Machine-learning estimates, not calculations

Within estimated r2SCAN+rVV10, terbium vanadate (100)/RbSmO2(0001) is found to have a work of separation of 0.58 J/m².
Within estimated r2SCAN+rVV10, AuSn(10-11)/barium hexafluorostannate (11-20) (remark: this method failed a lab check: work of separation) is found to have a work of separation of 0.37 J/m².
Within estimated r2SCAN+rVV10, LaRh2(110)/Ca3AsN(100) (remark: this method failed a lab check: work of separation) is found to have a work of separation of 1.81 J/m².
Within estimated r2SCAN+rVV10, PrPt2(100)/lithium(100) is found to have a work of separation of 2.28 J/m².
strontium fluoride (110)/AlGaAs2(001) [zincblende (100)] was studied in estimated r2SCAN+rVV10, where its work of separation equals 0.4 J/m².
ZrPtGe(100)/RuGa2(111) was studied in estimated r2SCAN+rVV10 (remark: this method failed a lab check: work of separation), where its work of separation equals 3.48 J/m².
lithium phosphide (10-10)/Ag5SbS4(110) was studied in estimated r2SCAN+rVV10, where its work of separation equals 0.6 J/m².
I4/mmm In(110) on C2/c BiO2(11-1) was studied in estimated r2SCAN+rVV10 (remark: this method failed a lab check: work of separation), where its work of separation equals 2.49 J/m².
I4/mmm In(001) on Pnma Mg2SiO4(100) was studied in estimated r2SCAN+rVV10 (remark: this method failed a lab check: work of separation), where its work of separation equals 0.64 J/m².
ScPdSb(110)/potassium bismuthide (10-10) was studied in estimated r2SCAN+rVV10, where its work of separation equals 0.75 J/m².
AlInAs2(001) [zincblende (100)]/cubic cadmium sulfide (100) was studied in estimated r2SCAN+rVV10, where its work of separation equals 1.76 J/m².
thorium mononitride (100)/Cu3Sn(100) was studied in estimated r2SCAN+rVV10, where its work of separation equals 2.13 J/m².
R-3m CuInO2(11-20) on Pm-3m KMgF3(110) was studied in estimated r2SCAN+rVV10, where its work of separation equals 0.58 J/m².
P4/nmm BiOCl(001) on Pm-3m TlBr(110) was studied in estimated r2SCAN+rVV10, where its work of separation equals 0.28 J/m².
Within estimated r2SCAN+rVV10, CoPt(001)/silicon(100) (remark: this method failed a lab check: work of separation) is found to have a work of separation of 5.01 J/m².
P-31c Ti6O(0001) on P6/mmm SrAg5(0001) was studied in estimated r2SCAN+rVV10, where its work of separation equals 3.06 J/m².
Within estimated r2SCAN+rVV10, HfRu(110)/lanthanum gallate (100) (remark: this method failed a lab check: work of separation) is found to have a work of separation of 2.77 J/m².
Within estimated r2SCAN+rVV10, hafnium(0001)/strontium chloride (110) (remark: this method failed a lab check: work of separation) is found to have a work of separation of 0.76 J/m².
Within estimated r2SCAN+rVV10, Imm2 Cu2SnTe3(010) on Fm-3m K2S(111) (remark: this method failed a lab check: work of separation) is found to have a work of separation of 0.33 J/m².
P63/mmc BaAgSb(11-20) on R-3m RbSmS2(10-14) was studied in estimated r2SCAN+rVV10, where its work of separation equals 0.7 J/m².
lead selenide (110)/silver oxide (100) was studied in estimated r2SCAN+rVV10, where its work of separation equals 1.17 J/m².
thulium oxyiodide (001)/zinc aluminum selenide (100) was studied in estimated r2SCAN+rVV10, where its work of separation equals 0.15 J/m².
tetragonal molybdenum dioxide (100)/zirconium trialuminide (001) was studied in estimated r2SCAN+rVV10, where its work of separation equals 2.44 J/m².
MgPSe3(0001)/aluminum tantalate (001) was studied in estimated r2SCAN+rVV10, where its work of separation equals 0.26 J/m².